Machine-learning estimates, not calculations

4H-SiC, nearest-neighbour configuration of Cl on the C sublattice and interstitial Co by ML-HSE06 => charge-conserving binding energy for Cl_C(0) + Co_i(+1) → Cl_C–Co_i(+1) 1.14 eV
germanium, nearest-neighbor pair of Te substituting for Ge and a S atom occupying a Ge site by estimated HSE06 => binding energy with pair and constituents neutral 1.67 eV
HfO2 [P21/c], Se migration by the interstitial mechanism, monoclinic, charge -2 by ML-HSE06 => long-range migration barrier 1.86 eV
zircon, ZrSiO4, nearest-neighbour configuration of a single Zr interstitial and Sc substituting for Si by surrogate HSE06 => pair binding energy for a Fermi level at mid-gap 2.47 eV
zinc-blende ZnS [F-43m], complex of Nb on the Zn site and W substituting for Zn by ML-HSE06 => Fermi-level-dependent binding energy at the valence band's top -0.72 eV
α-quartz SiO2, single O interstitial paired with the Ca-on-Si substitution at nearest-neighbour distance by ML-predicted HSE06 (remark: shallow levels aren't counted) => (+1/0) level measured from the valence band maximum 1.37 eV
monoclinic ZrO2, nearest-neighbor pair of Ni at a Zr site and C substituting for O by surrogate HSE06 => reaction energy gain for C_O(0) + Ni_Zr(-2) → C_O–Ni_Zr(-2) 1.21 eV
wurtzite GaN, nearest-neighbor pair of substitutional Ti on the Ga sublattice and a P atom occupying a N site by surrogate HSE06 (remark: shallow levels aren't counted) => ε(+1/0) above the valence band maximum 2.75 eV
HfZrO4 [Pc], Ga on the Zr sublattice and Fe substituting for Zr side by side, an ordered alloy by ML-HSE06 => binding energy (positive if they attract) (Fe_Zr(+1) + Ga_Zr(+1) → Fe_Zr–Ga_Zr(+2)) 0.23 eV
In0.5Ga0.5As, with In and Ga in alternate (001) planes (the real alloy is mostly random), F_As–V_As complex carrying total charge +3 by ML-predicted r2SCAN => activation energy for migration 2.13 eV
β-Ga2O3, interstitial Fe atom directly beside a single Mg atom replacing Ga by ML-predicted HSE06 => defect-pair binding energy for Mg_Ga(-1) + Fe_i(0) → Mg_Ga–Fe_i(-1) 0.25 eV
MgO [Fm-3m], In on Mg's site next to Sc on Mg's site by surrogate HSE06 => binding energy (positive if they attract) (In_Mg(0) + Sc_Mg(0) → In_Mg–Sc_Mg(0)) 0.4 eV
zinc-blende SiGe [F-43m], Ru on Si's site next to a vacancy of Ge, an ordered alloy by surrogate HSE06 => energy released by the reaction Ru_Si(+1) + v_Ge(-1) → Ru_Si–v_Ge(0) 2.17 eV
rutile SnO2 [P42/mnm], complex of Cd in place of one Sn atom and Zn in place of one Sn atom by estimated HSE06 (remark: shallow levels aren't counted) => depth of the 0/-1 level below the CBM 1.83 eV
AlN (aluminum nitride), pair made of interstitial vanadium and tungsten incorporated on the aluminum sublattice by ML-estimated DFT-HSE06 => binding energy (positive if they attract) (W_Al(0) + vanadium_i(0) → W_Al–vanadium_i(0)) 1.85 eV
AlAs [F-43m], interstitial P atoms [+1], zinc-blende by estimated r2SCAN => migration barrier 0.96 eV
α-Al2O3 [R-3c], substitutional Ba on the Al site immediately neighbouring Ga occupying one O site by surrogate HSE06 (remark: shallow levels aren't counted) => transition level below conduction band (0/-1) 3.59 eV
beta-Si3N4, Sn substituting for Si beside substitutional C on the N sublattice by surrogate HSE06 => energy gain upon C_N(0) + Sn_Si(0) → C_N–Sn_Si(0) 0.16 eV
cubic diamond (C), Be on C's site next to interstitial Cr by surrogate HSE06 (remark: shallow levels aren't counted) => 0/-1 ionization level above the VBM 3.62 eV
wurtzite ZnO, 1NN complex of the Cu interstitial with substitutional As on the Zn site by estimated HSE06 => defect-pair binding energy for As_Zn(+1) + Cu_i(+1) + 2 e⁻ → As_Zn–Cu_i(0) 0.07 eV
bixbyite In2O3 [Ia-3], Ba in place of one In atom paired with Mg on the In site by surrogate HSE06 => binding energy for all-neutral constituents 1.09 eV
silicon, Si interstitial beside a Cu atom occupying a Si site by ML-predicted HSE06 (remark: shallow levels aren't counted) => +1/0 level, VBM-referenced 0.76 eV
bulk hexagonal BN, complex of Ga on the B site and interstitial Cl by ML-predicted HSE06 => binding energy (attraction positive) for Ga_B(0) + Cl_i(+1) → Ga_B–Cl_i(+1) 0.63 eV
zinc-blende GaAs [F-43m], Mg_Ga-Ti_Ga pair by ML-predicted HSE06 => pair binding energy at total charge 0 0.34 eV
TiSi2 [Fddd], Sc on the Ti site paired with a Ti vacancy, C54 by surrogate r2SCAN => migration enthalpy 3.9 eV
rutile TiO2, C on O's site next to interstitial C by surrogate HSE06 => binding energy (positive if they attract) (C_O(+4) + C_i(+2) → C_O–C_i(+6)) 0.89 eV
alpha-CaF2, Si substituting for Ca in the first coordination shell of one Y atom in place of a host Ca atom by ML-predicted HSE06 => energy released by the reaction Si_Ca(-2) + Y_Ca(-1) → Si_Ca–Y_Ca(-3) 0.99 eV
bulk 2H-WS2, nearest-neighbour pair of the S_i defect and Sn at a site normally held by W by ML-predicted HSE06 => binding energy (Fermi level at the valence band's top) 0.21 eV
BeO [P63mc], +3 state of La atom at an interstitial site, wurtzite by ML-predicted r2SCAN => migration barrier 2.54 eV